Estimated by a model fitted to DFT

BN [F-43m, #216], boron-vacancy-assisted migration of boron-site lanthanum, zinc-blende, q = -3
functional: ML-predicted r2SCAN
migration barrier: 4.01 eV

YF<sub>3</sub> [Pnma, #62], fluorine-vacancy-assisted migration of fluorine-site tellurium, orthorhombic, q = 0
functional: ML-HSE06
migration barrier: 1.91 eV